Surrogate-model predictions

Ag(110) (Fm3̄m) covered by FePd(101) (P4/mmm) / ML-estimated r²SCAN+rVV10 / work of separation per unit area 2.46 J/m^2
PtGe(001) (Pnma) covered by PdGe(011) (Pnma) / ML-estimated r²SCAN+rVV10 / work of separation per unit area 2.47 J/m^2
BiPO₄(101̄0) (P3₁21) covered by HfN(100) (Fm3̄m) / ML-estimated r²SCAN+rVV10 (remark: this method failed a lab check: work of separation) / work of separation per unit area 2.32 J/m^2
Pt(001) on top of W-terminated WC(0001) / ML-estimated r²SCAN+rVV10 (remark: this method has passed no lab check, and failed one on pairs that react) / interface separation energy 6.02 J/m^2
TiAl(101) on top of ZrN(110) / ML-estimated r²SCAN+rVV10 (remark: this method has passed no lab check, and failed one on pairs that react) / interface separation energy 3.27 J/m^2
Fm-3m Au(100) on Fm-3m PbF2(111) / ML-estimated r²SCAN+rVV10 (remark: this method failed a lab check: work of separation) / work of separation per unit area 0.54 J/m^2
Ti(0001) on top of B-terminated ScB₂(112̄1) / ML-estimated r²SCAN+rVV10 (remark: this method has passed no lab check, and failed one on pairs that react) / interface separation energy 5.29 J/m^2
P63/mmc NiSb(10-11) on P-6m2 WC(10-10) / ML-estimated r²SCAN+rVV10 / work of separation per unit area 3.2 J/m^2
Co₂FeAl(111) (Fm3̄m) covered by PtAl(111) (P2₁3) / ML-estimated r²SCAN+rVV10 / work of separation per unit area 4.73 J/m^2
Ce(001) on top of NiSi(011) / ML-estimated r²SCAN+rVV10 (remark: this method has passed no lab check, and failed one on pairs that react) / interface separation energy 3.34 J/m^2
La(001) on top of K-terminated KMgF₃(001) / ML-estimated r²SCAN+rVV10 (remark: this method failed a lab check: a work of adhesion's change between two substrates) / interface separation energy 0.41 J/m^2
Ca₂SnO₄(010) (Pbam) covered by CoAl₂O₄(111) (Fd3̄m) / ML-estimated r²SCAN+rVV10 / work of separation per unit area 1.93 J/m^2
Im-3m Cs(110) on Ima2 Ca2Ga2O5(010) / ML-estimated r²SCAN+rVV10 (remark: this method failed a lab check: work of separation) / work of separation per unit area 0.9 J/m^2
LaOCl(001) (P4/nmm) covered by HfTe₂(0001) (P3̄m1) / ML-estimated r²SCAN+rVV10 (remark: this method failed a lab check: work of separation) / work of separation per unit area 0.22 J/m^2
SnS₂(0001) (P3̄m1) covered by KErTe₂(101̄4) (R3̄m) / ML-estimated r²SCAN+rVV10 / work of separation per unit area 0.28 J/m^2
KN₃(100) (I4/mcm) covered by Ac(111) (Fm3̄m) / ML-estimated r²SCAN+rVV10 (remark: this method failed a lab check: work of separation) / work of separation per unit area 0.62 J/m^2
C(100) (Fd3̄m) covered by ThP(100) (Fm3̄m) / ML-estimated r²SCAN+rVV10 (remark: this method failed a lab check: work of separation) / work of separation per unit area 3.12 J/m^2
GaSe(0001) (P6₃/mmc) covered by Nb₂Se(001) (C2/m) / ML-estimated r²SCAN+rVV10 (remark: this method failed a lab check: work of separation) / work of separation per unit area 0.49 J/m^2
Co₂Al₉(101) (P2₁/c) covered by TaN(100) (Fm3̄m) / ML-estimated r²SCAN+rVV10 / work of separation per unit area 2.52 J/m^2
NbAs(103) (I4₁md) covered by YMg(110) (Pm3̄m) / ML-estimated r²SCAN+rVV10 / work of separation per unit area 2.5 J/m^2
TiAl(101) on top of Sr-terminated SrHfO₃(101) / ML-estimated r²SCAN+rVV10 (remark: this method failed a lab check: a work of adhesion's change between two substrates) / interface separation energy 1.1 J/m^2
Pca21 HfO2(210) on R-3 ZnSnF6(01-12) / ML-estimated r²SCAN+rVV10 / work of separation per unit area 1.21 J/m^2
F-43m BN(111)A on P-3m1 CaCd2As2(0001) / ML-estimated r²SCAN+rVV10 / work of separation per unit area 1.12 J/m^2
CuZn(110) on RuO2(101) (rutile structure) / ML-estimated r²SCAN+rVV10 (remark: this method has passed no lab check, and failed one on pairs that react) / interface separation energy 1.97 J/m^2